Machine-learning estimates, not calculations

film of silver(001) on rutile-type titanium dioxide (110)
functional: surrogate r²SCAN+rVV10
remark: this method failed a lab check: a work of adhesion's change between two substrates
ideal work of separation: 1.07 J m⁻²

ruthenium aluminide (110) grown on gadolinium tantalate (001)
functional: surrogate r²SCAN+rVV10
remark: this method failed a lab check: work of separation
ideal work of separation: 1.29 J m⁻²

V3B2(201) grown on LaMg(110)
functional: surrogate r²SCAN+rVV10
ideal work of separation: 3.03 J m⁻²

LaCd(110) grown on titanium(0001)
functional: surrogate r²SCAN+rVV10
ideal work of separation: 2.64 J m⁻²

P-6m2 WC(11-20) on R-3m SrCN2(11-20)
functional: surrogate r²SCAN+rVV10
remark: this method failed a lab check: work of separation
ideal work of separation: 1.6 J m⁻²

Pnma YCuS2(100) on P21/m In6S7(001)
functional: surrogate r²SCAN+rVV10
ideal work of separation: 0.62 J m⁻²

NaScO2(0001) grown on bismuth oxyselenide (103)
functional: surrogate r²SCAN+rVV10
ideal work of separation: 0.52 J m⁻²

film of cobalt(0001) on TaN-terminated ditantalum nitride (10−11)
functional: surrogate r²SCAN+rVV10
remark: this method has passed no lab check, and failed one on pairs that react
ideal work of separation: 3.18 J m⁻²

Fm-3m Ir(100) on P4/mmm CuAu(001)
functional: surrogate r²SCAN+rVV10
ideal work of separation: 4.68 J m⁻²

TbMg(100) grown on K2HgO2(001)
functional: surrogate r²SCAN+rVV10
remark: this method failed a lab check: work of separation
ideal work of separation: 2.14 J m⁻²

film of osmium(0001) on magnesium diboride (10−11)
functional: surrogate r²SCAN+rVV10
remark: this method has passed no lab check, and failed one on pairs that react
ideal work of separation: 3.83 J m⁻²

SrMg(110) grown on K2PtS2(011)
functional: surrogate r²SCAN+rVV10
remark: this method failed a lab check: work of separation
ideal work of separation: 0.77 J m⁻²

Pm-3m SrTl(110) on Cmc21 SrBi2Ta2O9(110)
functional: surrogate r²SCAN+rVV10
remark: this method failed a lab check: work of separation
ideal work of separation: 1.74 J m⁻²

Zr2Ni(110) grown on silver(100)
functional: surrogate r²SCAN+rVV10
ideal work of separation: 2.69 J m⁻²

dimolybdenum nitride (001) grown on Rb2HgO2(001)
functional: surrogate r²SCAN+rVV10
remark: this method failed a lab check: work of separation
ideal work of separation: 0.36 J m⁻²

aluminum(110) grown on Mg2NF(001)
functional: surrogate r²SCAN+rVV10
remark: this method failed a lab check: work of separation
ideal work of separation: 1.3 J m⁻²

ditantalum boride (001) grown on protactinium nitride (111)
functional: surrogate r²SCAN+rVV10
ideal work of separation: 4.12 J m⁻²

Fd-3m NdPt2(111) on Fm-3m LiF(100)
functional: surrogate r²SCAN+rVV10
remark: this method failed a lab check: work of separation
ideal work of separation: 0.61 J m⁻²

Cmcm CaAg(001) on P-3m1 Ag2F(10-10)
functional: surrogate r²SCAN+rVV10
ideal work of separation: 3.08 J m⁻²

RbErS2(10-14) grown on AlGaAs2(100) [zincblende (110)]
functional: surrogate r²SCAN+rVV10
ideal work of separation: 0.7 J m⁻²

titanium(0001) grown on platinum monogermanide (101)
functional: surrogate r²SCAN+rVV10
ideal work of separation: 4.22 J m⁻²

Cmcm FeAl6(111) on Pnma TiSi(210)
functional: surrogate r²SCAN+rVV10
ideal work of separation: 2.62 J m⁻²

Pt2Ge(10-10) grown on indium vanadate (010)
functional: surrogate r²SCAN+rVV10
remark: this method failed a lab check: work of separation
ideal work of separation: 1.15 J m⁻²

BaAg2(011) grown on tungsten diselenide (0001)
functional: surrogate r²SCAN+rVV10
remark: this method failed a lab check: work of separation
ideal work of separation: 0.73 J m⁻²